A fitted model's guesses for known or invented materials (not first-principles results).

compound, space group, system, theory, E_f [eV]
AcHf₂N₃ (actinium hafnium nitride), P3̄m1, "neutral nitrogen monovacancy (V_N), N-rich", ML-DFT-r2SCAN, 3.79
SrScZrN₃ (strontium scandium zirconium nitride), C2/c, "neutral nitrogen monovacancy (V_N), N-rich", ML-DFT-r2SCAN, 3.43
intermetallic TiAu₄Zn, C2/m, "neutral gold monovacancy (V_Au), Au-rich", ML-DFT-r2SCAN, 0.90
Ti₄In₂Sn₂Se₉ (titanium indium tin selenide), P4/nmm, "neutral indium monovacancy (V_In), In-rich", ML-r²SCAN+rVV10, -0.08
SrCu₃Ir₄O₁₂ (strontium copper iridium oxide), Im3̄, "neutral copper monovacancy (V_Cu), Cu-rich", ML-DFT-r2SCAN, 1.64
NaSnS₂ (sodium tin sulfide), C2/c, "neutral tin monovacancy (V_Sn), Sn-rich", ML-DFT-r2SCAN, 1.77
FePt3, Pm-3m, "neutral Fe vacancy, Fe-rich", ML-DFT-r2SCAN, 1.56
NbPd, P4/mmm, "neutral Pd vacancy, Pd-rich", ML-DFT-r2SCAN, 2.94
Th₄PdC₃ (thorium palladium carbide), P6₃/mmc, "neutral palladium monovacancy (V_Pd), Pd-rich", ML-DFT-r2SCAN, 1.62
ThNb₇Si₂W₂C₃, P4/mmm, "neutral carbon monovacancy (V_C), C-rich", ML-DFT-r2SCAN, 1.81
BaLaCoSe₃ (barium lanthanum cobalt selenide), Pnma, "neutral cobalt monovacancy (V_Co), Co-rich", ML-DFT-r2SCAN, 0.12
FeAs₃N₄, P4/mmm, "neutral nitrogen monovacancy (V_N), N-rich", ML-DFT-r2SCAN, 0.08
intermetallic HfScCuRh, F4̄3m, "neutral rhodium monovacancy (V_Rh), Rh-rich", ML-DFT-r2SCAN, 2.77
monoclinic MgB₁₂C₂, -, "neutral magnesium monovacancy (V_Mg), Mg-rich", ML-DFT-r2SCAN, 3.19
MnNiGe₄Ir₂O₁₂, R3, "neutral oxygen monovacancy (V_O), O-rich", ML-DFT-r2SCAN, 3.58
V₂P₄S₁₃, P1̄, "neutral sulfur monovacancy (v_S), S-rich", ML-r²SCAN+rVV10, 0.91
Li₄Cd₂P₂S, P3̄m1, "neutral sulfur monovacancy (V_S), S-rich", ML-DFT-r2SCAN, 5.01
VPd3Pt4, C2/m, "neutral Pd vacancy, Pd-rich", ML-DFT-r2SCAN, 1.18
KAsO₂, Cc, "neutral oxygen monovacancy (V_O), O-rich", ML-DFT-r2SCAN, 3.19
PaNb2O4, Pbcm, "neutral O vacancy, O-rich", ML-DFT-r2SCAN, 5.90
V₄Os₂O₁₃ (vanadium osmium oxide), C2/m, "neutral oxygen monovacancy (v_O), O-rich", ML-r²SCAN+U, 3.00
AgZn₂GaO₄ (silver zinc gallium oxide), I4̄2m, "neutral oxygen monovacancy (V_O), O-rich", ML-DFT-r2SCAN, 3.26
CaLaLiMnO₆, Pc, "neutral oxygen monovacancy (V_O), O-rich", ML-DFT-r2SCAN, 0.27
V₁₀Cr₃Si₃O₂₃, P2₁, "neutral oxygen monovacancy (v_O), O-rich", ML-DFT-r2SCAN, 5.23
Ba₂Al₂Se₅ (barium aluminum selenide), Aea2, "neutral selenium monovacancy (V_Se), Se-rich", ML-r²SCAN+rVV10, 3.15
Ba₂Cu₂ThS₅ (barium copper thorium sulfide), P4mm, "neutral sulfur monovacancy (V_S), S-rich", ML-r²SCAN+rVV10, 3.75
intermetallic Mn₆Au, C2/c, "neutral gold monovacancy (V_Au), Au-rich", ML-DFT-r2SCAN, 2.13
Ca₃Ti₂O₇ (calcium titanium oxide), I4/mmm, "neutral titanium monovacancy (V_Ti), Ti-rich", ML-DFT-r2SCAN, 14.23
Sr₂Cu₂MgO₂S₂, I4/mmm, "neutral copper monovacancy (V_Cu), Cu-rich", ML-DFT-r2SCAN, -0.04
Ag3Zn4, Immm, "neutral Ag vacancy, Ag-rich", ML-DFT-r2SCAN, 0.49
Ca2CoRu3Ge4, P-4m2, "neutral Co vacancy, Co-rich", ML-DFT-r2SCAN, 0.92
ScVPbCl₂O₄, P4₂/mnm, "neutral vanadium monovacancy (v_V), V-rich", ML-DFT-r2SCAN, 10.89